Estimates from a network trained on simulations (not simulated directly)

With ML-r2SCAN meta-GGA, we obtain for Sn2Fe2N3 in C2/m, #12 an elastic constant C12 of 47 GPa.
Calculations on Na2BaO2 in C2/c, #15 with ML-r2SCAN meta-GGA yield an elastic constant C12 of 36 GPa.
Calculations on Sc12Ni2Te4Ir2Pd in R-3m with ML-r2SCAN meta-GGA yield an elastic constant C12 of 58 GPa.
With ML-r2SCAN meta-GGA, we obtain for Ba2ZrOTe3 in Immm an elastic constant C12 of 29 GPa.
With ML-r2SCAN+rVV10, we obtain for KZr2SbTe2 in P-3m1 an elastic constant C12 of 34 GPa.
With ML-r2SCAN meta-GGA, we obtain for Sr4Mg3ScCuPt2 in P63/mmc, #194 an elastic constant C12 of 29 GPa.
With ML-r2SCAN meta-GGA, we obtain for Li3N in P63/mmc, #194 an elastic constant C12 of 33 GPa.
Calculations on Sr9Ca9Ga6H2N2 in I4/mmm, #139 with ML-r2SCAN+rVV10 yield an elastic constant C12 of 18 GPa.